These calculated values have been blurred a little, so none is exact

* zircon-type ZrSiO4, single O vacancy next to a single Si vacancy: approximate HSE06 (remark: v_O–v_Si can rearrange into a lower defect; v_Si can rearrange into a lower defect) binding energy associated with v_O(+2) + v_Si(-4) → v_O–v_Si(-2) 5.55 eV
* bulk 2H-MoS2, P replacing a S atom paired with a vacancy on the Mo site: approximate HSE06 (remark: P_S–v_Mo(-3) may not be converged; P_S–v_Mo can rearrange into a lower defect) reaction energy gain for P_S(-1) + v_Mo(-2) → P_S–v_Mo(-3) 0.31 eV
* zinc-blende GaSb, Ca atom at an interstitial site [+2]: approximate r2SCAN long-range migration barrier (in all three dimensions) 1.34 eV
* Al2O3 [R-3c], migration of interstitial Na, corundum, charge +1: approximate r2SCAN migration energy (within the (0 0 1) plane) 2.57 eV
* HfO2 [Pca21], nearest-neighbor pair of interstitial hydrogen and scandium substituting for hafnium: approximate HSE06 energy gain upon Sc_Hf(0) + H_i(+1) → Sc_Hf–H_i(+1) 0.49 eV
* zinc-blende InP, Be on In's site next to Be on In's site: approximate HSE06 energy released by the reaction Be_In(-1) + Be_In(-1) → Be_In–Be_In(-2) -0.21 eV
* silicon, Ni_i defect immediately neighbouring substitutional Ga on the Si site: approximate HSE06 (remark: at or just beyond a band edge in HSE06) thermodynamic charge transition level (+1/0) from the valence band 0.39 eV
* cubic BN, 1NN complex of Be on the B sublattice with the N vacancy: approximate HSE06 (remark: v_N can rearrange into a lower defect) binding energy (positive if they attract) (Be_B(-1) + v_N(+3) → Be_B–v_N(+2)) 2.56 eV
* 4H-SiC, Be substituting for Si as a nearest neighbour of interstitial H: approximate HSE06 E_B (neutral) 3.58 eV
* monoclinic ZrO2, nearest-neighbour configuration of the F-on-O substitution and substitutional C on the O site: approximate HSE06 complex binding energy with E_F at the conduction band's bottom 0.57 eV
* Ge [Fd-3m], H migration by the interstitial mechanism, diamond-cubic, charge -1: approximate HSE06 migration barrier (in all three dimensions) 0.73 eV
* zinc-blende CdTe [F-43m], Cl at a site normally held by Te immediately neighbouring a vacant Te site: approximate HSE06 (remark: the host may rearrange around Cl_Te–v_Te(+1)) +3/+1 level, VBM-referenced 0.54 eV
* beta-Ga2O3 [C2/m], Li on Ga's site: approximate HSE06 -1/-2 thermodynamic level below the CBM 2.13 eV
* GaN [P63mc], Na(i) [+1], wurtzite: approximate HSE06 migration barrier (along [0 0 1]) 2.19 eV
* zinc-blende GaP [F-43m], vacancy left by a missing P atom adjacent to a single Te atom replacing P: approximate HSE06 (remark: Te_P–v_P can rearrange into a lower defect; v_P can rearrange into a lower defect) Fermi-level-dependent binding energy at the valence band's top -0.31 eV
* bixbyite In2O3, extra, interstitial H atom paired with a H atom at an interstitial site: approximate HSE06 binding energy of the +2 complex 0.02 eV